formula & method & remark & E_c − E_F at the interface [eV] \\
\hline
GaS monolayer on a HfSiS electrode & ML-r2SCAN+rVV10 with HSE06 band edges & this method failed a lab check & 1.2 \\
ZrS3 monolayer on a RuAl (110) electrode & ML-r2SCAN+rVV10 with HSE06 band edges & this method failed a lab check & 0.2 \\
GeSe monolayer on a ZrC (100) electrode & ML-r2SCAN+rVV10 with HSE06 band edges & this method failed a lab check & 1.1 \\
GaS monolayer on a Tl (0001) electrode & ML-r2SCAN+rVV10 with HSE06 band edges & this method failed a lab check & 0.3 \\
monolayer MoSSe (Se side down) on Ca2N & ML-r2SCAN+rVV10 with HSE06 band edges & this method failed a lab check & 0.4 \\
PdS2 monolayer on an Ag (100) electrode & ML-r2SCAN+rVV10 with HSE06 band edges & this method failed a lab check & 0.4 \\
ZrS2 monolayer on a Pd (111) electrode & ML-r2SCAN+rVV10 with HSE06 band edges & this method failed a lab check & 0.6 \\
BiOCl monolayer on a NiSi2 (111) electrode & ML-r2SCAN+rVV10 with HSE06 band edges & this method failed a lab check & -0.1 \\
monolayer Sb2Te3 on Nb(110) & ML-r2SCAN+rVV10 with HSE06 band edges & this method failed a lab check & -0.2 \\
PtTe2 monolayer on an IrO2 (110) electrode & ML-r2SCAN+rVV10 with HSE06 band edges & this method failed a lab check & 0.8 \\
MoSe2 monolayer on a RuAl (110) electrode & ML-r2SCAN+rVV10 with HSE06 band edges & this method failed a lab check & 0.8 \\
ZrS3 monolayer on a Ti (0001) electrode & ML-r2SCAN+rVV10 with HSE06 band edges & this method failed a lab check & 0.1 \\
PbI2 monolayer on a NbS2 electrode & ML-r2SCAN+rVV10 with HSE06 band edges & this method failed a lab check & 1.9 \\
WSe2 monolayer on a Sc (0001) electrode & ML-r2SCAN+rVV10 with HSE06 band edges & this method failed a lab check & 0.7 \\
WSSe monolayer (Se side down) on a NiSi2 (111) electrode & ML-r2SCAN+rVV10 with HSE06 band edges & this method failed a lab check & 1.1 \\
MoSi2N4 monolayer on a Td-MoTe2 electrode & ML-r2SCAN+rVV10 with HSE06 band edges & this method failed a lab check & 1.0 \\
ZrNCl monolayer on a Fe (110) electrode & ML-r2SCAN+rVV10 with HSE06 band edges & this method failed a lab check & 0.1 \\
MoTe2 monolayer on a 1T-TaS2 electrode & ML-r2SCAN+rVV10 with HSE06 band edges & this method failed a lab check & 1.2 \\
ZrSe2 monolayer on a Td-WTe2 electrode & ML-r2SCAN+rVV10 with HSE06 band edges & this method failed a lab check & 0.2 \\
SnS monolayer on a RuO2 (110) electrode & ML-r2SCAN+rVV10 with HSE06 band edges & this method failed a lab check & 1.2 \\
WSSe monolayer (Se side down) on a TiC (100) electrode & ML-r2SCAN+rVV10 with HSE06 band edges & this method failed a lab check & 1.2 \\
PdS2 monolayer on a Mo (111) electrode & ML-r2SCAN+rVV10 with HSE06 band edges & this method failed a lab check & 1.3 \\
SnO monolayer on an Al (111) electrode & ML-r2SCAN+rVV10 with HSE06 band edges & this method failed a lab check & 1.6 \\
monolayer SnS2 on Pt3Sn(111) & ML-r2SCAN+rVV10 with HSE06 band edges & this method failed a lab check & 0.2 \\
phosphorene monolayer on a Ni (100) electrode & ML-r2SCAN+rVV10 with HSE06 band edges & this method failed a lab check & 0.5 \\
HfS2 monolayer on a Zn (0001) electrode & ML-r2SCAN+rVV10 with HSE06 band edges & this method failed a lab check & 0.3 \\
BiOI monolayer on an AuIn2 (111) electrode & ML-r2SCAN+rVV10 with HSE06 band edges & this method failed a lab check & -0.4 \\
PtS2 monolayer on a Ca2N electrode & ML-r2SCAN+rVV10 with HSE06 band edges & this method failed a lab check & 0.9 \\
SnSe2 monolayer on a Ta (100) electrode & ML-r2SCAN+rVV10 with HSE06 band edges & this method failed a lab check & 0.3 \\
WSSe monolayer (S side down) on a Cu (111) electrode & ML-r2SCAN+rVV10 with HSE06 band edges & this method failed a lab check & 0.4 \\
h-BN monolayer on an In (001) electrode & ML-r2SCAN+rVV10 with HSE06 band edges & this method failed a lab check & 2.6 \\
InSe monolayer on a Cu (110) electrode & ML-r2SCAN+rVV10 with HSE06 band edges & this method failed a lab check & 0.2 \\